Neural-network predictions for possibly hypothetical materials (not simulated directly)

AlScYBO6(110) surface (P-42m, #111), from the bulk band edges
functional: ML-HSE06
ionisation energy: 7.44 eV

K2MgSiSe4 (P-42m), (001) surface, from the bulk band edges
functional: ML-r²SCAN
ionisation energy: 3.55 eV